## Cr<sub>12</sub>Br<sub>3</sub>ClO<sub>20</sub> (#42)
ML-HSE06 results
predicted bandgap: 1.05 eV

## Mn<sub>2</sub>PtC<sub>3</sub> (#74)
ML-r2SCAN, quasi-harmonic to first order results
direction-averaged linear expansion coefficient α<sub>L</sub>(300 K) computed with the r2SCAN functional: 7.2 ppm/°C

## W on O-terminated diamond(001)
ML-r2SCAN with HSE06 band edges results
remark: this method failed a lab check
barrier height Φ<sub>Bn</sub>: 3.30 eV

## YTeF (#194)
ML-HSE06 results
high-frequency dielectric constant ε<sub>∞</sub>: 6.39

## amorphous Hf39Zn30Sb23In8 oxide
ML-r2SCAN+rVV10 results
remark: a learned potential made the glass
material density: 7.45 g/cm^3

## YPd<sub>3</sub>/GaSb(110)
ML-r2SCAN results
specific interfacial energy: 0.09 J m-2

## Y<sub>6</sub>PtCu<sub>23</sub>Mg<sub>6</sub> (#156)
ML-PBEsol results
B<sub>0</sub>: 105 GPa

## Sc5Ga3O12 (P63/mmc)
ML-HSE06 results
ΔE<sub>f</sub>: -3.04 eV per atom

## SrTl<sub>7</sub>Ag<sub>7</sub>Pt<sub>14</sub> (#71)
ML-PBEsol+SOC results
bulk resistivity at room temperature: 20.4 micro-ohm cm

## Cu<sub>3</sub>NbTe<sub>4</sub> (#215), Pd substituting for Cu (Pd<sub>Cu</sub>)
ML-HSE06 results
remark: further charges may be stable
(+1/0) donor level above the valence band: 0.20 eV

## KEuGeSe<sub>3</sub> (#173)
ML-HSE06 results
predicted bandgap: 1.43 eV

## Sb(0001) on a Zr-terminated orthorhombic perovskite-type CaZrO<sub>3</sub>(010) substrate
ML-r2SCAN+rVV10 with HSE06 band edges results
barrier height Φ<sub>Bn</sub>: 3.02 eV

## NiSi<sub>2</sub>/O-terminated diamond(111)
ML-r2SCAN with HSE06 band edges results
remark: this method failed a lab check
barrier height Φ<sub>Bn</sub>: 3.01 eV

## amorphous 30.7Ta<sub>2</sub>O<sub>5</sub>·49.7SrO·19.6HfO<sub>2</sub>
ML-r2SCAN with HSE06's shift results
remark: a learned potential made the glass; this method failed a lab check
predicted optical band gap (Tauc): 5.13 eV

## amorphous Sb38P22Te40
ML-r2SCAN+rVV10 results
remark: a learned potential made the glass
Young's modulus (Y): 24.6 GPa

## MnAlGe/AlN(10-10)
ML-r2SCAN results
specific interfacial energy: 2.51 J m-2